# Predictions of a model fitted to DFT for real and hypothetical materials

Task: estimate the ML-r²SCAN+rVV10 result for C8H12BClP4Se2Zn [P-1].
Answer: effective mass of holes 5.7 m_0

Q: What does ML-r2SCAN give for Na3GaF6 [P1]?
A: The effective mass of holes is 28.5 m_0.